Machine-learning estimates, not calculations

| Formula | Case | Method | Binding energy (positive if they attract) (between neutral defects) [eV] |
|---|---|---|---|
| m-HfO2 | Fe_Hf–Se_O center | estimated HSE | 1.89 |